At the ML-r2SCAN meta-GGA level, hexagonal AlGd2C (space group P6_3/mmc, hexagonal) shows a predicted bandgap energy of 0.00 eV.
At the ML-r2SCAN+U level, rhombohedral Mg2Na2O3 (space group R3m, rhombohedral) shows a G of 47.7 GPa.
At the ML-r2SCAN+rVV10 with HSE06 band edges level, monoclinic MgV2O6 (001) covered by rhombohedral MgTiO3 (01-12) shows a hole barrier from MgTiO3 into MgV2O6 of 0.14 eV.
According to ML-r2SCAN meta-GGA, orthorhombic SnTi2CaO6 (space group Amm2, orthorhombic) has a mh* of 1.17 m_0.
At the ML-r2SCAN meta-GGA level, cubic CuNiTiSc (space group F-43m, cubic) shows a G of 43.9 GPa.
At the ML model of a dielectric-dependent hybrid+SOC level, the interface of SrZr0.5Ti0.5O3 with AgNbO3 (substrate: SrTiO3(001)) (remark: this method failed a lab check) shows an electron barrier from SrZr0.5Ti0.5O3 into AgNbO3 of -1.41 eV.
At the ML-r2SCAN+rVV10 with HSE06 band edges level, a film of Pd (111) on HfO2 (110) (polar orthorhombic hafnia structure) shows a Schottky barrier Φn of 3.47 eV.
According to ML-r2SCAN meta-GGA, the (010) surface of Co2Fe7Si3 (space group Cmcm) has a work function Φ of 4.61 eV.
According to ML-r2SCAN meta-GGA, tetragonal Ni4In3MgTmY2 (space group P4/mbm, tetragonal) has a bulk elastic modulus of 91 GPa.
At the ML-r2SCAN meta-GGA level, rhombohedral In2Ta4C3S4 (space group R-3m, rhombohedral) shows a predicted bandgap energy of 0.00 eV.
According to ML-r2SCAN+rVV10 with HSE06 band edges, interstitial Sb in Cs3YBiSb (space group Pccm) (remark: further charges may be stable) has an E(+/0) - E_VBM of 0.29 eV.
According to ML-r2SCAN meta-GGA, the interface between Be and InAs (001) has an interfacial energy of 1.54 J/m2.
At the ML-r2SCAN meta-GGA level, hexagonal Pb3CdSc5 (space group P6_3/mcm, hexagonal) shows an enthalpy of formation of -0.52 eV per atom.
According to ML-r2SCAN with HSE06 band edges, V3Pd on ZnS(001) (remark: this method failed a lab check) has a Schottky barrier Φn of 1.19 eV.
According to ML-r2SCAN with hybrid band edges, a-Al0.6Ta0.4O1.63N0.18 deposited on 4H-SiC (remark: a learned potential made the glass; this method failed a lab check) has an electron injection barrier of 0.42 eV.
At the ML-r2SCAN+U and HSE06 level, Ni15O16 (space group I4/mmm) shows a static relative permittivity of 10.9.